ML-DFT (r2SCAN) predicts that TiZn3NiGeAu3 (Fmmm) has a minimum principal-axis bare plasma energy ħω_p,min of 2.94 eV.

ML-DFT (r2SCAN) predicts that Y12Ga3Bi6Te4S8 (P4mm) has a minimum principal-axis bare plasma energy ħω_p,min of 0.35 eV.

ML-DFT (r2SCAN) predicts that TaAg5O2 (I4/m) has a minimum principal-axis bare plasma energy ħω_p,min of 2.10 eV.

ML-DFT (r2SCAN) predicts that LaMg9Ga3 (C2/m) has a minimum principal-axis bare plasma energy ħω_p,min of 3.83 eV.

ML-r2SCAN+rVV10 gives AuSr3Te4 (R-3m) a minimum principal-axis bare plasma energy ħω_p,min of 0.89 eV.

ML-DFT (r2SCAN) gives Mg2Pd3Sn (P-3m1) a minimum principal-axis bare plasma energy ħω_p,min of 6.16 eV.

ML-DFT (r2SCAN) gives NbFeCoIr (Pmmm) a minimum principal-axis bare plasma energy ħω_p,min of 4.38 eV.

ML-DFT (r2SCAN) gives PtGaSn5 (P4/mmm) a minimum principal-axis bare plasma energy ħω_p,min of 5.58 eV.